ML-r2SCAN predicts that Tl2ThSe3 (space group C2/m) has a high-frequency dielectric constant ε∞ (r2SCAN) of 7.58.
ML-r2SCAN gives Sr3ZnPdO6 (space group R-3c) an electronic dielectric constant of 4.69.
ML-r2SCAN and HSE06 gives TlCr5TeS7 (space group C2/m) an electronic dielectric constant of 9.4.
ML-HSE06 gives Y2Zn2SiO7 (space group P-421m) an electronic dielectric constant of 3.35.
ML-HSE06 gives NaCuCoF6 (space group C2/c) an electronic dielectric constant of 2.26.
ML-HSE06 gives Sc2Ag2Ti3O10 (space group I4/mmm) an electronic dielectric constant of 4.76.
ML-r2SCAN and r2SCAN+rVV10 gives YMgAgAs2 (space group P3m1) an electronic dielectric constant of 12.1.
ML-r2SCAN gives Na3BiF6 (space group P21/c) a high-frequency dielectric constant ε∞ (r2SCAN) of 2.25.